Surrogate-model predictions

According to surrogate r2SCAN+rVV10, the TaAs (103) [I41md]/RhTe (10-11) [P63/mmc] interface has a W_sep of 1.83 J/m2.